Machine-learning estimates, not calculations

According to ML-predicted r2SCAN+rVV10, P63/mmc TiSe(10-10) on Fm-3m Au(111) has a work of separation (WoS) of 1.2 J m⁻².